ML-DFT-r2SCAN gives orthorhombic Au8Zn2P [Immm, No. 71] a volume per atom of 17 Å³ per atom.

ML-DFT-r2SCAN gives rhombohedral Th3In2P2 [R-3m, No. 166] a volume per atom of 27 Å³ per atom.

ML-DFT-r2SCAN gives orthorhombic AlGe2AsO8 [Immm, No. 71] a volume per atom of 9.1 Å³ per atom.

ML-DFT-r2SCAN predicts that tetragonal CaTi2 [I41/amd, No. 141] has a volume per atom of 25 Å³ per atom.